Calculated results with some random noise added

Q: What does approximate HSE06 give for a single N atom replacing O as a nearest neighbour of an extra F atom between lattice sites in monoclinic HfO2 (P21/c) (remark: N_O–F_i(0) can rearrange into a lower defect; N_O–F_i can rearrange into a lower defect)?
A: The transition level for 0/-2 relative to the VBM is 2.41 eV.